Estimated by a model fitted to DFT

Q: What does estimated HSE06 give for K on Zr's site next to Si on Zr's site in monoclinic ZrO2 [P21/c]?
A: The binding energy (positive if they attract) (K_Zr(-1) + Si_Zr(0) → K_Zr–Si_Zr(-1)) is 1.78 eV.

Q: What does ML-r2SCAN give for interstitial Cr (Cr_i) diffusion in monoclinic Al2O3 [C2/m, monoclinic] (θ-phase, q=+1)?
A: The migration barrier is 0.43 eV.

Task: estimate the ML-HSE06 result for a N–Mn defect pair (N_O–Mn_i) in c-In2O3.
Answer: binding energy (positive if they attract) (N_O(+3) + Mn_i(+3) → N_O–Mn_i(+6)) -2.05 eV

Q: What does estimated HSE06 give for a Ba–Sr defect pair (Ba_Hf–Sr_Hf) in monoclinic HfO2 [P21/c, monoclinic]?
A: The binding energy (positive if they attract) (Ba_Hf(0) + Sr_Hf(0) → Ba_Hf–Sr_Hf(0)) is 1.71 eV.

Q: What does ML-HSE06 give for C on Si's site next to interstitial F in HfSiO4 [I41/amd]?
A: The binding energy (positive if they attract) (C_Si(+1) + F_i(+1) → C_Si–F_i(+2)) is 0.73 eV.

Q: What does ML-predicted HSE06 give for P on Ga's site next to Te on As's site in zinc-blende GaAs [F-43m]?
A: The binding energy (positive if they attract) (between neutral defects) is 0.62 eV.

Q: What does estimated r2SCAN give for interstitial In (In_i) diffusion in hexagonal Si3N4 [P63/m, hexagonal] (β-phase, q=+3)?
A: The migration barrier is 0.21 eV.

Task: estimate the surrogate HSE06 result for a Cu–Mn defect pair (Cu_i–Mn_i) in cubic Y2O3.
Answer: binding energy (positive if they attract) (Cu_i(+2) + Mn_i(+4) → Cu_i–Mn_i(+6)) -1.69 eV

Task: estimate the estimated HSE06 result for a Cl–Sn defect pair (Cl_Se–Sn_Zn) in zinc-blende ZnSe (remark: shallow levels aren't counted).
Answer: transition level above valence band (+3/+1) 0.83 eV

Q: What does ML-estimated HSE06 give for Cd on Ca's site next to Re on Ca's site in CaF2 [Fm-3m]?
A: The binding energy (positive if they attract) (Cd_Ca(0) + Re_Ca(+3) → Cd_Ca–Re_Ca(+3)) is 0.27 eV.

Task: estimate the estimated HSE06 result for B on Sn's site next to Y on Sn's site in alpha-SnO [P4/nmm] (remark: shallow levels aren't counted).
Answer: transition level above valence band (+1/0) 0.19 eV

Q: What does surrogate HSE06 give for an Ag–N defect pair (Ag_Si–N_Si) in diamond cubic Si (remark: shallow levels aren't counted)?
A: The transition level below conduction band (0/-1) is 0.46 eV.